Predictions of a model fitted to DFT for materials that may not exist (not simulated directly).

Y5In15As8Br3ClO40 (C2/m, no. 12); ML-r2SCAN; hole Frohlich coupling 6.7
Ag3BO3 (R-3c, no. 167); ML-r2SCAN; hole Frohlich coupling 4.3
Gd3VSe2SO10 (Cmc2_1, no. 36); ML-r2SCAN; hole Frohlich coupling 6.9
KLaPdO3 (C2/m); ML-r2SCAN; hole Frohlich coupling 4.9
ZnInAsS (R3m, no. 160); ML-r2SCAN; hole Frohlich coupling 0.57
Ag2GeSe2O (Cmc2_1, no. 36); ML-r2SCAN+rVV10 and r2SCAN; hole Frohlich coupling 1.37
KTlO2 (I4_1/amd, no. 141); ML-r2SCAN; hole Frohlich coupling 3.5
Ba2ScSbO6 (R3); ML-r2SCAN; hole Frohlich coupling 4.7
In5CuGe2Se7 (P1, no. 1); ML-r2SCAN+rVV10 and r2SCAN; hole Frohlich coupling 0.96
BYF6 (R-3, no. 148); ML-r2SCAN; hole Frohlich coupling 18.0
CaB5O7F3 (Cmc21); ML-r2SCAN; hole Frohlich coupling 7.2
Ba3AsN (Imma); ML-r2SCAN+rVV10 and r2SCAN; hole Frohlich coupling 1.56